Learned estimates of DFT results for real and hypothetical materials (not calculations)

| Crystal | Symmetry | Case | Functional | Remark | Result |
|---|---|---|---|---|---|
| Na5Sm2Ta3O13 | Imm2 | Mn on Ta's site, in the growth that favours it most | ML-r2SCAN with HSE06 band edges | further charges may be stable | midgap formation energy 0.21 eV |
| Ra6Pt2Se | C2/m, No. 12 | (20-1) facet | ML-r²SCAN | - | surface energy γ 0.24 J/m2 |
| Ca2Be4Zn6Te9Se3 | C2 | - | ML-r2SCAN and r2SCAN+rVV10 | - | static dielectric constant ε0 10.4 |
| CaAl2GeN4 | Pmn21 | - | ML-r²SCAN | - | electron effective mass m* 0.31 m₀ |
| amorphous Si72N9O6H13 at 2.172 g/cm³ | - | - | ML-r²SCAN | a learned potential made the glass | εs 12.8 |
| bilayer of VOH3 | - | - | ML-r2SCAN+rVV10 | this method failed a lab check | ideal work of separation 0.506 J/m2 |
| Nb2Ni9Si | P-3m1, No. 164 | - | ML-r²SCAN | - | ΔHf -0.28 eV per atom |
| Gd7Cu16TaO32 | P2 | - | ML-r2SCANh | - | electronic part of the relative permittivity (εel) 6.68 |